Surrogate-model predictions (not calculations):

MgGa2SnAs4 in C222 by ML-DFT (r2SCAN) => electronic permittivity by r2SCAN 11.2
tetragonal Ag<sub>2</sub>RbAsO<sub>4</sub> in I-42m, No. 121 by ML-DFT (r2SCAN) => shear modulus 17.3 GPa
(0001)-oriented hexagonal AgK<sub>2</sub> surface in P6<sub>3</sub>/mmc, No. 194 by ML-r2SCAN+rVV10 => work function 2.36 eV
monoclinic WMo<sub>2</sub>Mn<sub>6</sub>Se<sub>12</sub> in Cm, No. 8 by ML-DFT (r2SCAN) => bulk modulus 44.8 GPa
amorphous C:H (7 at.% H, 3.468 g/cc) by ML-r2SCAN+rVV10 (remark: a learned potential made the glass) => Young's modulus 723 GPa
tetragonal Ru<sub>4</sub>CaKP<sub>4</sub> in P4/mmm, No. 123 by ML-DFT (r2SCAN) => bulk modulus 74 GPa
Pnma TiSi(001)/Pnma GeS(100) contact by ML-r2SCAN+rVV10 with HSE06 band edges (remark: this method failed a lab check) => electron barrier 0.74 eV
tetragonal Ni<sub>2</sub>Cu<sub>2</sub>Zn<sub>5</sub>ScZr in I4/m, No. 87 by ML-DFT (r2SCAN) => predicted band gap 0.00 eV
corundum-structured Ga<sub>2</sub>O<sub>3</sub>(01−12) with a Co(0001) overlayer by ML-r2SCAN+rVV10 with HSE06 band edges => electron barrier 1.41 eV
orthorhombic EuB<sub>2</sub>F<sub>8</sub> in Cmc2<sub>1</sub>, No. 36 by ML-DFT (r2SCAN) => electron effective mass 0.65 electron masses
TiC/6H-SiC(0001) interface by ML-r2SCAN with HSE06 band edges (remark: this method failed a lab check) => electron barrier 0.93 eV
CaCO<sub>3</sub>(10−14) with a Mo(110) overlayer by ML-r2SCAN+rVV10 with HSE06 band edges => electron barrier 3.02 eV
(001)-oriented tetragonal CdCu<sub>2</sub>SiSe<sub>4</sub> surface in I-42m, No. 121 by ML-RPBE => adsorption energy of C by RPBE 4.63 eV
orthorhombic CoErSi in Immm, No. 71 by ML-DFT (r2SCAN) (remark: 4f levels left out) => predicted band gap 0.00 eV
Pm-3m LaAlO<sub>3</sub>(110) grown on Pnma BaH<sub>2</sub>(001) by ML-r2SCAN+rVV10 with HSE06 band edges => valence offset (film less substrate) -1.28 eV
(11-1)-oriented monoclinic TiY<sub>2</sub>N<sub>2</sub> surface in Cm, No. 8 by ML-DFT (r2SCAN) => adsorption energy of O by r2SCAN -3.75 eV